formula  space group  system  method  remark  (-/0) defect level above the top of the valence band [eV]
W4H6AgN3  #122  missing H atom (VH)  ML-r²SCAN+rVV10 with HSE06 band edges  further charges may be stable  0.71
AuY$_{3}$S$_{6}$  P$\bar{1}$  antisite S on the Au sublattice (S$_{Au}$)  ML-r²SCAN with HSE06 band edges  further charges may be stable  1.03
Zn$_{2}$CdMg$_{2}$Se$_{5}$  I$\bar{4}$m2  Li replacing Mg (Li$_{Mg}$)  ML-HSE06  further charges may be stable  0.34
IrPS  P2$_{1}$3  P-site vacancy (V$_{P}$)  ML-DD-RSH-CAM  further charges may be stable  1.58
CaBa$_{3}$NaSiS$_{4}$  I$\bar{4}$  P replacing S (P$_{S}$)  ML-r²SCAN+rVV10 with HSE06 band edges  further charges may be stable  0.83
As2S3  P21/c  Pr on As's site  ML-r²SCAN+rVV10 with HSE06 band edges  further charges may be stable; 4f levels left out  2.43
NbAg$_{3}$S$_{4}$  P$\bar{4}$3m  interstitial H (H$_{i}$)  ML-HSE06  further charges may be stable  1.82
LuSeO$_{3}$Cl  P2$_{1}$/m  N replacing O (N$_{O}$)  ML-HSE06  further charges may be stable  2.31
PaGdBa$_{2}$O$_{6}$  Fm$\bar{3}$m  antisite O on the Gd sublattice (O$_{Gd}$)  ML-DD-RSH-CAM  further charges may be stable  2.46
AlN  Fm-3m  S on N's site  ML-HSE06  further charges may be stable  5.99
SrAlBO$_{3}$F$_{2}$  P$\bar{6}$2c  O-site vacancy (V$_{O}$)  ML-r²SCAN with HSE06 band edges  further charges may be stable  7.53
Ag2PO3F  C2/c  C on O's site  ML-HSE06  further charges may be stable  1.70